# ML estimates for materials that may not exist

When the β-AlGaO3/β-Al0.25In0.25Ga1.5O3 interface, pseudomorphic on β-Al0.25In0.25Ga1.5O3(−201) is calculated with an ML model of a dielectric-dependent hybrid + spin-orbit coupling (remark: this method failed a lab check), the conduction band offset of the second layer with respect to the first layer is -0.7 eV.